Properties predicted by machine learning (not simulated directly):

MoTe(AsTe4) (#9) was studied in ML-r2SCAN+U, where its compression modulus equals 20.3 GPa.